tetragonal LaFeRuSn2 (I-4m2) was studied in ML-DFT-r2SCAN, where its intraband plasma frequency equals 2.1 eV. The (100) surface of monoclinic TiO2 (titanium dioxide) (P21/c) was studied in ML-r2SCAN+D4, where its γ_surf equals 1.1 J m⁻².